Estimates, from a fitted model

ML-estimated lattice parameter c [ångströms]:
P4/mmm Na$_{5}$CoTeO$_{2}$ is 9.90
P4/ncc La2AuO5 is 8.60
R$\bar{3}$m AgLuSe$_{2}$ is 9.89
I4/mmm Sr2Mn2ZnAs2O2 is 21.40
P6$_{3}$/mmc Fe$_{3}$LuMn$_{2}$O$_{9}$ is 12.43
R$\bar{3}$ Zn$_{6}$S$_{8}$Tl is 14.91
zirconium monoiodide (R$\bar{3}$m) is 18.64
I4/mcm Rb$_{3}$CaH$_{5}$ is 11.37
P6$_{3}$/mmc TmPdP is 6.58
P4/nmm GaCuBrSe is 15.10
R3m Ba$_{4}$Ta$_{2}$MoO$_{12}$ is 19.61
I4/mmm ErP$_{2}$Li$_{4}$ is 14.18
P4/nmm CeGaP2 is 8.50
aluminum dysprosium germanide Al2DyGe2 (P-3m1) is 6.54
P6/mmm Tb$_{2}$ScB$_{6}$Os$_{3}$ is 5.55
P4$_{3}$2$_{1}$2 Ag$_{2}$Hg$_{0.6}$Mg$_{0.4}$O$_{2}$ is 9.13
P4/nmm Pr$_{0.1}$Nd$_{0.9}$Ni$_{0.72}$Bi$_{2.14}$ is 9.31
R-3 RbAsCl6 is 12.86
P4/mmm Dy2TbBrO4 is 10.41
R-3m KNdO2 is 19.28
I$\bar{4}$2d B$_{2}$MnO$_{4}$ is 7.45
I4mm EuRhGe$_{2.7}$Ga$_{0.3}$ is 10.13
P6$_{3}$/mmc YFe$_{1.95}$Al$_{1.05}$ is 8.12
P4/mmm MnPd$_{2.7}$As$_{2.3}$P is 6.73